To the reader: each result here is what a machine-learned model estimates the named functional would give, not a calculation or measurement. Some random noise has been added.

The work of separation after relaxation that ML-predicted r2SCAN meta-GGA assigns to the Ti(0001)/CaF2(111) (fluorite type) interface after the addition of B at 6.7 atoms per nm² (remark: not checked against measurements) is about 1.2 J m-2.
Turning to one Ag atom in an interstitial position in the interfacial region of NbO (relaxed from COD 1010410)/Si(111) (remark: an idealized interface), the ML-predicted r2SCAN meta-GGA interfacial segregation energy (energy at the preferred interface site, taking the semiconductor interior as zero) amounts to -1.6 eV.
With ML-predicted r2SCAN meta-GGA, the relaxed adhesion energy (work per area to split the interface, minimized over which surface keeps the impurity) for the Bi(0001)/HfO2(110) (polar orthorhombic hafnia structure) interface after the addition of F at 2.12 monolayer coverage (remark: not checked against measurements) is about 1.4 J m-2.
In ML-predicted HSE06 hybrid DFT, the E_b (neutral defects, > 0 is attractive) associated with the arsenic-zirconium pair (As_Si–Zr_i) in Si is about 0.4 eV.
Checked the ML-predicted HSE06 hybrid DFT pairing energy for neutral pair from neutral constituents (positive = bound) for an Al–Re defect pair (Al$_{\mathrm{Ge}}$–Re$_{\mathrm{Ge}}$) in zinc blende Si$_{0.5}$Ge$_{0.5}$ (ordered alloy) and got 0.18 eV.
Within ML-predicted HSE06 hybrid DFT, the pairing energy (neutral pair from neutral constituents, energy released on pairing) for a hafnium dopant on a silicon site complexed with a calcium dopant on a germanium site in zinc-blende Si0.5Ge0.5 (an ordered alloy) comes to 2.0 eV.
